Rough figures, taken from calculations and perturbed at random

InGaZnO4 (space group P2/m), Ga_Zn-Li_Zn complex, an ordered alloy by approximate HSE06 -> binding energy (positive if they attract) (Ga_Zn(+1) + Li_Zn(0) → Ga_Zn–Li_Zn(+1)) 0.15 eV
4H-SiC, Mg on Si's site next to Mg on Si's site by approximate HSE06 (remark: Mg_Si–Mg_Si can rearrange into a lower defect) -> binding energy (attraction positive) for Mg_Si(-2) + Mg_Si(-1) → Mg_Si–Mg_Si(-3) 0.13 eV
wurtzite GaN (space group P63mc), As on N's site next to Mn on Ga's site by approximate HSE06 -> transition level above valence band (+1/0) 1.54 eV
alpha-quartz SiO2 (space group P3221), Ga on Si's site next to Ga on Si's site by approximate HSE06 -> binding energy, neutral complex from neutral partners 1.08 eV
cubic Y2O3 (space group Ia-3), F on O's site next to Ge on Y's site by approximate HSE06 -> neutral complex dissociation energy 3.09 eV
MgO (space group Fm-3m), Li on the Mg site paired with a Mg vacancy in charge state -3, rock-salt by approximate r2SCAN (remark: The guest and the vacancy have formal charges of one sign, so they may repel, and be kept together only by the definition) -> migration enthalpy (in all three dimensions) 1.5 eV
silicon, nearest-neighbor pair of a F interstitial and N in place of one Si atom by approximate HSE06 -> binding energy (attraction positive) for N_Si(-1) + F_i(+1) → N_Si–F_i(0) 2.32 eV
β-Ga2O3, Ga vacancy next to interstitial H by approximate HSE06 (remark: the host may rearrange around v_Ga–H_i(+1); v_Ga–H_i can rearrange into a lower defect) -> transition level for +1/-1 relative to the VBM 1.38 eV
diamond, nearest-neighbor pair of a V_C vacancy and a S_C substitution by approximate HSE06 -> 0/-1 level, VBM-referenced 3.82 eV
zinc-blende ZnSe, Ni atom at an interstitial site in the 0 charge state by approximate HSE06 -> activation energy for migration (in all three dimensions) 0.25 eV
α-Al2O3, Ge on the Al site paired with a Hf_Al substitution by approximate HSE06 -> thermodynamic +2/0 level above the valence band 4.84 eV
Pt, Ti_Pt–V_Pt pair, fcc by approximate r2SCAN (remark: The lowest form has the vacancy as far from the guest as the definition allows, so they may repel, and be kept together only by the definition) -> activation energy for migration (in all three dimensions) 1.59 eV
zircon-type ZrSiO4, O vacancy adjacent to interstitial H by approximate HSE06 (remark: the atom fills the vacancy) -> (+1/-1) level measured from the valence band maximum 5.5 eV
monoclinic HfO2, nearest-neighbour pair of In at a site normally held by Hf and Zr occupying one Hf site by approximate HSE06 -> thermodynamic charge transition level (+1/0) from the valence band 0.27 eV
A-La2O3, nearest-neighbor pair of an O_i interstitial and zirconium on the lanthanum site by approximate HSE06 -> binding energy (positive if they attract) (Zr_La(+1) + O_i(0) → Zr_La–O_i(+1)) 0.13 eV
β-Si3N4, nearest-neighbor pair of a vacancy on the N site and C substituting for N by approximate HSE06 -> association energy for C_N(+1) + v_N(+1) → C_N–v_N(+2) 0.52 eV
bulk 2H-MoS2, Nb on Mo's site next to a vacancy of S by approximate HSE06 -> binding energy (positive if they attract) (Nb_Mo(-1) + v_S(0) + h⁺ → Nb_Mo–v_S(0)) 0.25 eV
hafnon, HfSiO4, Y substituting for Hf directly beside Al occupying one Si site by approximate HSE06 (remark: the host may rearrange around Al_Si–Y_Hf(+1)) -> CBM-referenced depth of ε(+1/-1) 6.83 eV
TaN (space group P-6m2), vacancy-mediated Ni diffusion, WC-type, on Ta's site, paired with a vacancy of Ta by approximate r2SCAN -> kinetic barrier to long-range diffusion (within the (0 0 1) plane) 2.59 eV
rutile GeO2, complex of Ga substituting for Ge and a Ga atom occupying a Ge site by approximate HSE06 -> transition level for 0/-1 relative to the VBM -0.01 eV
Cu2O (space group Pn-3m), substitutional Mg on the Cu sublattice next to Na substituting for Cu by approximate HSE06 (remark: the host may rearrange around Mg_Cu–Na_Cu(-1); the host may rearrange around Mg_Cu(-1)) -> binding energy at E_F = the conduction band's bottom 1.18 eV
wurtzite BeO, F_O-V_O pair by approximate HSE06 -> pair binding energy (F_O(+1) + v_O(0) → F_O–v_O(+1)) -0.02 eV
AlN (space group P63mc), Sc_Al–V_Al pair with charge -3, wurtzite by approximate r2SCAN -> migration barrier (within the (0 0 1) plane) 2.23 eV
BAs (space group F-43m), interstitially diffusing Al in charge state +3, zinc-blende by approximate HSE06 -> kinetic barrier to long-range diffusion (in all three dimensions) 2.03 eV